Rough figures, taken from calculations and perturbed at random

hexagonal GaN, P incorporated on the N sublattice paired with P incorporated on the N sublattice (PN–PN) by approximate DFT-HSE06 → binding energy of the complex (P_N^+ + P_N^+ → (P_N–P_N)^2+, positive = bound) 0.95 eV
monoclinic ZrO2 (P21/c), Si on Zr's site next to Ti on Zr's site by approximate DFT-HSE06 → binding energy of the complex (Si_Zr^+ + Ti_Zr^0 → (Si_Zr–Ti_Zr)^+, positive = bound) 0.51 eV
baddeleyite-type HfO2, W incorporated on the Hf sublattice paired with a vacant O site (WHf–VO) by approximate DFT-HSE06 → binding energy of the complex (W_Hf^+ + Va_O^2+ → (W_Hf–Va_O)^3+, positive = bound) -0.17 eV
C (Fd-3m), As on C's site next to a vacancy of C by approximate DFT-HSE06 → binding energy of the complex (As_C^+ + Va_C^0 → (As_C–Va_C)^+, positive = bound) 5.09 eV
alpha-quartz SiO2, Al incorporated on the Si sublattice paired with interstitial Cu (Al_Si–Cu_i) by approximate DFT-HSE06 (remark: the host may rearrange around Al_Si–Cu_i(-2)) → transition level ε(0/2-) measured from the VBM 6.72 eV
alpha-Al2O3, Ga incorporated on the Al sublattice paired with La incorporated on the Al sublattice (GaAl–LaAl) by approximate DFT-HSE06 → binding energy of the complex (Ga_Al^0 + La_Al^+ → (Ga_Al–La_Al)^+, positive = bound) -0.33 eV
zinc-blende InP, Be incorporated on the In sublattice paired with Be incorporated on the In sublattice (BeIn–BeIn) by approximate DFT-HSE06 (remark: the host may rearrange around Be_In–Be_In(0)) → binding energy of the complex (Be_In^- + Be_In^- + 2 h⁺ → (Be_In–Be_In)^0, positive = bound) 0.47 eV
diamond-cubic Ge, substitutional S paired with interstitial F (S_Ge–F_i) by approximate DFT-HSE06 → transition level ε(+/-) measured from the VBM 1.2 eV
zinc-blende GaSb (F-43m), Ga on Sb's site next to Zn on Ga's site by approximate DFT-HSE06 → binding energy of the complex (Fermi energy at the conduction band edge, positive = bound) -1.29 eV
hexagonal BN, interstitial Si diffusion, neutral, unpaired electrons: 2 by approximate DFT-HSE06 → migration energy in the (0 0 1) plane 0.49 eV
wurtzite AlN (P63mc), interstitial H paired with interstitial H (H_i–H_i) by approximate DFT-HSE06 → binding energy of the complex (H_i^+ + H_i^+ → (H_i–H_i)^2+, positive = bound) -0.61 eV
monoclinic Ga2O3, N incorporated on the O sublattice paired with interstitial Li (N_O–Li_i) by approximate DFT-HSE06 → transition level ε(+/0) measured from the VBM 2.33 eV
2H-WSe2, Mo incorporated on the W sublattice paired with a vacant Se site (MoW–VSe) by approximate DFT-HSE06 → acceptor ionization energy (0/-) 1.08 eV
ordered Hf0.5Zr0.5O2 (Pc), Sc incorporated on the Hf sublattice paired with interstitial H (Sc_Hf–H_i), ordered alloy by approximate DFT-HSE06 → transition level ε(+/0) measured from the VBM 0.96 eV
fluorite CaF2, La incorporated on the Ca sublattice paired with interstitial H (La_Ca–H_i) by approximate DFT-HSE06 (remark: La_Ca–H_i(+2) is lower with its parts further apart) → binding energy of the complex (Fermi level at the host's own trapped hole's level, positive = bound) -1.39 eV
β-Si3N4, C incorporated on the N sublattice paired with C incorporated on the N sublattice (CN–CN) by approximate DFT-HSE06 → transition level ε(0/2-) measured down from the CBM 2.5 eV
diamond cubic Si (Fd-3m), substitutional Ga paired with interstitial Co (Ga_Si–Co_i) by approximate DFT-HSE06 → binding energy of the complex (Fermi energy at mid-gap, positive = bound) 0.2 eV
3C-SiC, interstitial Zr diffusion, +2 charge state by approximate DFT-HSE06 (remark: If the spin changes on the way, to 2 unpaired electrons, the barrier in r2SCAN could be as low as 1.84 eV) → migration barrier for 3D diffusion 2.08 eV
cubic ZnTe, Cl incorporated on the Te sublattice paired with a vacant Zn site (ClTe–VZn) by approximate DFT-HSE06 → acceptor ionization energy (0/-) 0.56 eV
2H-WS2 (P63/mmc), Cl incorporated on the S sublattice paired with a vacant W site (ClS–VW) by approximate DFT-HSE06 (remark: Cl_S–v_W(-3) may not be converged; at or just beyond a band edge in HSE06) → transition level ε(2-/3-) measured from the VBM 1.19 eV
cubic Y2O3 (Ia-3), Ca incorporated on the Y sublattice paired with a vacant Y site (CaY–VY) by approximate DFT-HSE06 (remark: the host may rearrange around Ca_Y–v_Y(-1)) → transition level ε(-/3-) measured from the VBM 2.8 eV
rutile TiO2, Nb incorporated on the Ti sublattice paired with a vacant Ti site (NbTi–VTi) by approximate DFT-HSE06 (remark: sensitive to the host's soft mode; the host may rearrange around Nb_Ti–v_Ti(+1); the host may rearrange around v_Ti(0)) → binding energy of the complex (Nb_Ti^+ + Va_Ti^0 → (Nb_Ti–Va_Ti)^+, positive = bound) 0.1 eV
garnet Y3Al5O12, interstitial C diffusion, -2 charge state by approximate DFT-HSE06 → migration barrier for 3D diffusion 1.21 eV
wurtzite BeO (P63mc), vacant Be site paired with a vacant O site (VBe–VO) by approximate DFT-HSE06 → transition level ε(+/0) measured from the VBM 1.55 eV